Estimates, from a fitted model

For each compound: ML-estimated total thermal conductivity [W/(m K)]; ML-estimated atomic volume [Å³ per atom]; ML-estimated melting point [K]; ML-estimated volume modulus [gigapascals]
Ce4MgCo intermetallic, 0.89 27.4 746 37.3
Rb2AgBr3 (space group R-3), 0.53 35.3 729 16.7
LiTi2CrSb2O11, 3.76 10.72 1655 166
Sr2CO4, 2.20 14.51 1752 70
sodium lithium selenide (NaLi2Se2), 1.81 20.2 1058 29.2
MgTiF6 (magnesium hexafluorotitanate), 5.4 13.93 1194 41.0
Ba1.004Zn0.982Co0.0055Fe0.0055Cd0.003C2O6, 2.09 12.22 1191 70
cadmium tin antimonide (CdSnSb2), 3.41 33.9 679 47.9
gallium molybdenum oxide (Ga2MoO6), 6.2 10.74 1488 179
SbClN, 2.26 22.1 603 24.8
SrTe2 (space group I41/amd), 1.43 34.7 1377 35.7
ClSe4Zr3 (space group P-1), 2.51 22.9 1673 53
TmNiMg intermetallic (space group F-43m, No. 216), 19.9 20.1 1103 66